Machine-learning estimates, not calculations

Calculations on orthorhombic Y₃Ge₄(001) on scheelite-type CaZnF₄(001) with ML-r2SCAN+rVV10 (remark: this method failed a lab check: work of separation) yield a W_sep of 1.53 J m-2. With ML-r2SCAN+rVV10, we obtain for Pm-3m Fe4N(110) on P31c Si3N4(10-10) (remark: this method failed a lab check: work of separation) a W_sep of 3.18 J m-2.